formula, theory, remark, hole barrier from the first layer into the second [eV]
PbTiO3/YAlO3 heterostructure grown on LaGaO3(001), an ML model of a dielectric-dependent hybrid + SOC, this method failed a lab check, 1.39
β-Ga2O3/β-Al1.5Ga0.5O3 on β-Al1.5Ga0.5O3(−201), an ML model of a dielectric-dependent hybrid + SOC, this method failed a lab check, 0.42
β-Al0.25In0.5Ga1.25O3/β-Ga2O3 on β-Al0.5Ga1.5O3(−201), an ML model of a dielectric-dependent hybrid + SOC, this method failed a lab check, 0.41
LaAlxY1−xO3 (x = 0.25)/NaTaxSb1−xO3 (x = 0.25) heterostructure grown on PbSnO3(001), an ML model of a dielectric-dependent hybrid + SOC, this method failed a lab check, 0.30
KNbO3/BaHf0.5Sn0.5O3 on La0.5Bi0.5ScO3(001), an ML model of a dielectric-dependent hybrid + SOC, this method failed a lab check, 0.62
BaxSr1−xZrO3 (x = 0.5)/BaSnxTi1−xO3 (x = 0.25) heterostructure grown on LaLuO3(001), an ML model of a dielectric-dependent hybrid + SOC, this method failed a lab check, -0.58
BaSnO3/BiAlxSc1−xO3 (x = 0.25) heterostructure grown on SrSnO3(001), an ML model of a dielectric-dependent hybrid + SOC, this method failed a lab check, -1.39
SrZrO3/KTaO3 on PbSnO3(001), an ML model of a dielectric-dependent hybrid + SOC, this method failed a lab check, -0.49
AgNb0.75Sb0.25O3/La0.5Y0.5Sc0.5In0.5O3 on LaScO3(001), an ML model of a dielectric-dependent hybrid + SOC, this method failed a lab check, 0.67
β-(AlxGa1−x)2O3 (x = 0.75)/β-Al0.5In0.25Ga1.25O3 heterostructure grown on β-Al0.75Ga1.25O3(001), an ML model of a dielectric-dependent hybrid + SOC, this method failed a lab check, -0.39
SrSnO3/KTaO3 heterostructure grown on Sr0.5Pb0.5Zr0.25Sn0.75O3(001), an ML model of a dielectric-dependent hybrid + SOC, this method failed a lab check, -0.55
SrTiO3/KxNa1−xNbO3 (x = 0.5) heterostructure grown on LaScO3(001), an ML model of a dielectric-dependent hybrid + SOC, this method failed a lab check, 0.14
BiInO3/BaxPb1−xHfO3 (x = 0.5) heterostructure grown on SrSnO3(001), an ML model of a dielectric-dependent hybrid + SOC, this method failed a lab check, 0.29
PbHfO3/NaSbO3 heterostructure grown on PrScO3(001), an ML model of a dielectric-dependent hybrid + SOC, this method failed a lab check, 1.34
Ba0.5Sr0.5Hf0.75Ti0.25O3/CaxPb1−xSnO3 (x = 0.5) heterostructure grown on K0.5Ag0.5TaO3(001), an ML model of a dielectric-dependent hybrid + SOC, this method failed a lab check, -1.03
CaSnO3/AgSbO3 heterostructure grown on KTa0.25Nb0.75O3(001), an ML model of a dielectric-dependent hybrid + SOC, this method failed a lab check, -1.39
β-(AlxGa1−x)2O3 (x = 0.625)/β-Al1.25In0.25Ga0.5O3 heterostructure grown on β-Al0.75Ga1.25O3(010), an ML model of a dielectric-dependent hybrid + SOC, this method failed a lab check, 0.07
β-(InxGa1−x)2O3 (x = 0.25)/β-AlGaO3 heterostructure grown on β-Al0.75In0.5Ga0.75O3(001), an ML model of a dielectric-dependent hybrid + SOC, this method failed a lab check, 0.14
Ba0.5Ca0.5Zr0.75Sn0.25O3/BiInO3 on PbHfO3(001), an ML model of a dielectric-dependent hybrid + SOC, this method failed a lab check, -1.32
PbHfO3/Ba0.5Ca0.5HfO3 on PbTiO3(001), an ML model of a dielectric-dependent hybrid + SOC, this method failed a lab check, 1.20
LaGa0.75Sc0.25O3/SrSn0.5Ti0.5O3 on PbSnO3(001), an ML model of a dielectric-dependent hybrid + SOC, this method failed a lab check, 0.18
KTaO3/K0.5Ag0.5Ta0.5Sb0.5O3 on SrTiO3(001), an ML model of a dielectric-dependent hybrid + SOC, this method failed a lab check, -0.18
BaxSr1−xHfO3 (x = 0.5)/SrHfxSn1−xO3 (x = 0.5) heterostructure grown on NaTa0.5Nb0.5O3(001), an ML model of a dielectric-dependent hybrid + SOC, this method failed a lab check, 0.32
LaxBi1−xScO3 (x = 0.5)/KTaO3 heterostructure grown on CaHf0.75Ti0.25O3(001), an ML model of a dielectric-dependent hybrid + SOC, this method failed a lab check, 1.08